Compound & Symmetry & Case & Theory & Remark & Result \\
\hline
Ta2V2C3 & C2/m & (101) surface & ML-DFT (r2SCAN) & - & electron work function 3.87 eV \\
In(101) on orthorhombic SrZrO$_{3}$(010) & - & - & ML-r2SCAN+rVV10 & this method failed a lab check & ideal work of separation 0.72 J/m2 \\
rubidium potassium titanium oxide RbKTiO$_{3}$ & C2/c & - & ML-DFT (r2SCAN) & - & estimated bandgap energy 4.03 eV \\
interface of PbTiO$_{3}$ with La$_{0.5}$Y$_{0.5}$Sc$_{0.5}$Lu$_{0.5}$O$_{3}$, strained to BaHf$_{0.25}$Ti$_{0.75}$O$_{3}$ (001) & - & - & an ML model of a dielectric-dependent hybrid + SOC & this method failed a lab check & electron barrier from the first layer into the second layer 3.34 eV \\
AuCu3 on H-terminated diamond(110) & - & - & ML-r2SCAN with HSE06 band edges & this method failed a lab check & n-type barrier height 4.91 eV \\
MgO(100) on VFeSb(110), lattice match 2 & - & - & ML-r2SCAN+rVV10 & this method failed a lab check & ideal work of separation 0.74 J/m2 \\
cadmium nickel tungsten oxide Cd$_{3}$Ni$_{4}$WO$_{8}$ & R$\bar{3}$m & - & ML-hybrid DFT (HSE06) & - & formation enthalpy -1.13 eV atom⁻¹ \\
C19H16N2OS & P1 & - & ML-r2SCAN+rVV10 & - & estimated bandgap energy 2.76 eV \\
interface between Pd$_{5}$In$_{3}$ and InAlAs$_{2}$(110) & - & - & ML-DFT (r2SCAN) & - & γ$_{int}$ 0.70 J/m2 \\
nickel germanide NiGe$_{6}$ & P2$_{1}$ & (010) slab & ML-BEEF-vdW, on RPBE's structures & - & ΔE_OH* (BEEF-vdW) -0.34 eV \\
intermetallic Pd$_{3}$RuPt$_{3}$Rh & P$\bar{6}$m2 & - & ML-DFT (r2SCAN) & - & Drude plasma frequency 5.17 eV \\
monolayer MoSSe (Se side down) on PtTe & - & - & ML-r2SCAN+rVV10 & - & work of adhesion W$_{adh}$ for rigid separation 0.34 J/m2 \\
Pb$_{2}$HgSiS$_{4}$ & Pmn2$_{1}$ & Hg-on-Pb antisite defect, defect formation energy minimized over growth conditions & ML-r2SCAN with HSE06 band edges & further charges may be stable & defect formation energy with E$_{F}$ halfway between the VBM and CBM 0.13 eV \\
interface of GaSb with InAs$_{1-x}$P$_{x}$ (x = 0.5625), strained to In$_{0.5625}$Al$_{0.4375}$P (001) & - & - & ML-HSE06 + SOC & this method failed a lab check & hole barrier from the first layer into the second layer 1.09 eV \\
lanthanum zirconium fluoride LaZrF$_{7}$ & P2$_{1}$/c & - & ML-hybrid DFT (HSE06) & - & electronic dielectric constant 2.20 \\
Ba$_{6}$IrS$_{2}$I$_{3}$ & Amm2 & - & ML-r2SCAN+rVV10 & - & formation enthalpy -1.68 eV atom⁻¹ \\
melt-quenched amorphous Al$_{2}$O$_{3}$-ZrO$_{2}$-Nb$_{2}$O$_{5}$-B$_{2}$O$_{3}$ (31 mol% Al$_{2}$O$_{3}$, 17.5 mol% Nb$_{2}$O$_{5}$ and 10.3 mol% B$_{2}$O$_{3}$, balance ZrO$_{2}$) & - & - & ML-r2SCAN+rVV10 & a learned potential made the glass & mass density 4.16 g cm⁻³ \\
BeGaAsS & R3m & S vacancy, in the growth that favours it most & ML-r2SCAN with HSE06 band edges & further charges may be stable & defect formation energy with E$_{F}$ halfway between the VBM and CBM 2.04 eV \\
lithium indium bismuth telluride Li$_{7}$InBi$_{4}$Te$_{8}$ & P2$_{1}$/c & - & ML-r2SCAN+rVV10 & without LO-TO splitting & highest optical phonon frequency at Γ 331 cm-1 \\
intermetallic BaMg$_{2}$In$_{4}$Al & R$\bar{3}$m & - & ML-DFT (r2SCAN) & - & formation enthalpy -0.21 eV atom⁻¹ \\
a-Cu$_{52}$Pd$_{48}$ & - & - & ML-DFT (r2SCAN) & a learned potential made the glass & per-atom formation energy -0.03 eV atom⁻¹ \\
intermetallic Rh$_{2}$SnBi & P2$_{1}$/c & - & ML-DFT (PBEsol) & - & G 55 GPa \\
Ba$_{3}$(SH)$_{4}$S(10$\bar{1}$3) slab & P$\bar{3}$m1 & - & ML-r2SCAN+rVV10 & - & E$_{surf}$ 0.35 J/m2 \\
actinium tin nitride Ac$_{3}$SnN & Pm$\bar{3}$m & (211) slab & ML-DFT (r2SCAN) & - & electron work function 2.53 eV \\